Surrogate-model predictions

Task: estimate the ML-r²SCAN+rVV10 result for Fm-3m Ag(110) on P63/mmc K3P(0001) (remark: this method failed a lab check: work of separation).
Answer: work of separation 0.7 J/m²

Task: estimate the ML-r²SCAN+rVV10 result for hexagonal Nb2AlC(0001)/orthorhombic ScSi(111).
Answer: work of separation 3.9 J/m²

Task: estimate the ML-r²SCAN+rVV10 result for I4/m Nb5Se4(100) on Cmcm TaB(010).
Answer: work of separation 2.2 J/m²

Q: What does ML-r²SCAN+rVV10 give for cubic FeRh(100)/fcc Pt(111)?
A: The work of separation is 5.6 J/m².

Q: What does ML-r²SCAN+rVV10 give for hexagonal TiSe(10-10)/orthorhombic NiSi(001)?
A: The work of separation is 1.7 J/m².

Task: estimate the ML-r²SCAN+rVV10 result for hexagonal TaB2(0001)/AuCu3-type TmIn3(111).
Answer: work of separation 3.6 J/m²

Task: estimate the ML-r²SCAN+rVV10 result for hexagonal TiSe(10-10)/hexagonal Zn(0001).
Answer: work of separation 0.7 J/m²

Task: estimate the ML-r²SCAN+rVV10 result for tetragonal Co2B(110)/Td-WTe2(001).
Answer: work of separation 1.8 J/m²

Task: estimate the ML-r²SCAN+rVV10 result for rhombohedral RbHoS2(10-11)/tetragonal Rb2HgO2(101).
Answer: work of separation 0.7 J/m²

Q: What does ML-r²SCAN+rVV10 give for orthorhombic Ba3P4(010)/trigonal ZrS2(0001)?
A: The work of separation is 0.7 J/m².

Q: What does ML-r²SCAN+rVV10 give for Fd-3m MgCu2(110) on Pm-3m CsPbBr3(110) (remark: this method failed a lab check: work of separation)?
A: The work of separation is 0.8 J/m².

Q: What does ML-r²SCAN+rVV10 give for B-terminated ZrB2(0001) covered by Pd(001) (remark: this method has passed no lab check, and failed one on pairs that react)?
A: The work of separation is 4.8 J/m².

Task: estimate the ML-r²SCAN+rVV10 result for P-6m2 MoC(11-20) on Pnma Sr2Si(001) (remark: this method failed a lab check: work of separation).
Answer: work of separation 2 J/m²

Task: estimate the ML-r²SCAN+rVV10 result for Fm-3m SrCl2(111) on F-43m HoNiSb(110).
Answer: work of separation 0.6 J/m²

Task: estimate the ML-r²SCAN+rVV10 result for rhombohedral Ga2O3(10-11)/rock-salt NaH(100).
Answer: work of separation 1 J/m²

Q: What does ML-r²SCAN+rVV10 give for Cmcm CaAg(010) on Fm-3m Co2FeAl(111)?
A: The work of separation is 2.4 J/m².

Q: What does ML-r²SCAN+rVV10 give for paraelectric BaAl2O4(0001)/hexagonal BeO(0001)A?
A: The work of separation is 2.7 J/m².

Q: What does ML-r²SCAN+rVV10 give for monoclinic Ni3Sn4(20-1)/cubic GaAs(111)B (remark: this method failed a lab check: work of separation)?
A: The work of separation is 1.6 J/m².

Q: What does ML-r²SCAN+rVV10 give for hcp Er(10-10)/cubic SrTiO3(100) (remark: this method failed a lab check: work of separation)?
A: The work of separation is 2.8 J/m².

Task: estimate the ML-r²SCAN+rVV10 result for Au(111) on ZrC(001) (rock salt structure) (remark: this method has passed no lab check, and failed one on pairs that react).
Answer: work of separation 2 J/m²

Q: What does ML-r²SCAN+rVV10 give for marcasite-type NiSb2(101)/rhombohedral BaTiF6(11-20) (remark: this method failed a lab check: work of separation)?
A: The work of separation is 0.3 J/m².

Task: estimate the ML-r²SCAN+rVV10 result for hexagonal NbAu2(10-10)/cubic TiW(110) [bcc (110)].
Answer: work of separation 4.6 J/m²

Q: What does ML-r²SCAN+rVV10 give for tetragonal Dy2O2Te(103)/rhombohedral KYS2(10-14)?
A: The work of separation is 1 J/m².

Task: estimate the ML-r²SCAN+rVV10 result for orthorhombic Mo2C(010)/monoclinic Ni3Sn4(100).
Answer: work of separation 3.7 J/m²